Predictions of a model fitted to DFT for materials that may not exist (not simulated directly).

1. SrAg2O2 (space group I41/amd), (100) surface: ML-r2SCAN meta-GGA valence band maximum below the vacuum level 4.26 eV
2. Mo3Te5 (space group C2/m), (001) surface: ML-r²SCAN+rVV10 specific surface energy 0.17 J m⁻²
3. In2Sn2Te3 (space group R-3m): ML-r2SCAN meta-GGA bulk modulus B0 31.8 GPa
4. Si–La–O–N glass (32.6 at.% Si, 3.6 at.% La, 50.4 at.% O and 13.4 at.% N): ML-r²SCAN+rVV10 (remark: a learned potential made the glass) mass density (ρ) 2.92 g/cc
5. interface of Al0.875In0.125P with GaP0.1875As0.8125, pseudomorphic on GaAs0.6875Sb0.3125(001): ML-HSE06 + SOC (remark: this method failed a lab check) electron barrier from In0.125Al0.875P into GaAs0.8125P0.1875 0.11 eV
6. (0 0 1) MgRa2O4 surface (space group No. 62), from the bulk band edges: ML-r²SCAN+U valence band maximum below the vacuum level 3.56 eV
7. (3-2-12) Eu2Sr2Br7Cl surface (space group No. 148): ML-r²SCAN+rVV10 valence band maximum below the vacuum level 3.44 eV
8. Pt4AuPd5 (space group No. 123): ML-r2SCAN meta-GGA bulk modulus B0 211 GPa
9. Ca3TaO6 (space group C2/m): ML-r2SCAN meta-GGA rigidity modulus 50 GPa
10. Co(0001) on top of BaF2(111) (fluorite type): ML-r²SCAN+rVV10 with HSE06 band edges Schottky barrier height for electrons 3.29 eV
11. ZnRaOSe (space group No. 186): ML-r2SCAN meta-GGA formation energy per atom -1.88 eV/atom
12. Al(111) on top of Co-terminated CoSi(111) (FeSi type): ML-r²SCAN+rVV10 (remark: this method failed a lab check) interfacial cleavage energy 2.78 J m⁻²
13. Si–Al–O–N glass (32.8 at.% Si, 6.7 at.% Al, 30.3 at.% O and 30.3 at.% N): ML-r²SCAN+rVV10 (remark: a learned potential made the glass) Young's modulus 170 GPa
14. Rh(111) on top of VC(001) (rock salt type): ML-r²SCAN+rVV10 (remark: this method failed a lab check) interfacial cleavage energy 3.55 J m⁻²
15. interface of AgTaO3 with Sr0.5Ba0.5GeO3, pseudomorphic on KTaO3(001): an ML model of a dielectric-dependent hybrid + SOC (remark: this method failed a lab check) electron barrier from AgTaO3 into Ba0.5Sr0.5GeO3 -2.01 eV
16. C14H10ClNO2 (space group P21): ML-r²SCAN+rVV10 formation energy per atom -0.12 eV/atom
17. Zn3Au2 (space group No. 164): ML-r2SCAN meta-GGA bulk modulus B0 110 GPa
18. CsHf3Bi4Te (space group Pmmm): ML-r2SCAN meta-GGA rigidity modulus 14.8 GPa
19. MoTiN2 (space group No. 123), neutral Mo vacancy, in the molybdenum-rich limit: ML-r2SCAN meta-GGA formation energy E_f -0.78 eV
20. RhTiLiGe (space group No. 216), evaluated at temperature T = 300 K: ML-r2SCAN meta-GGA lattice thermal conductivity without isotope scattering 17.2 W/m·K
21. Sc2Ti4Pt2CN (space group I4mm): ML-DFT-LDA rigidity modulus 89 GPa
22. Cd3Sn3O8 (space group I41/a): ML-r²SCAN+rVV10 formation energy per atom -1.53 eV/atom
23. cubic TmAu(110)/cubic Ti3AlN(110) stack: ML-r²SCAN+rVV10 (remark: this method failed a lab check) work of separation (WoS) 3.07 J m⁻²
24. Ca–Ge–O–N glass (24.3 at.% Ca, 17.6 at.% Ge, 55.2 at.% O and 2.9 at.% N): ML-r²SCAN with HSE06's shift (remark: a learned potential made the glass; this method failed a lab check) estimated Eg (Tauc) 4.39 eV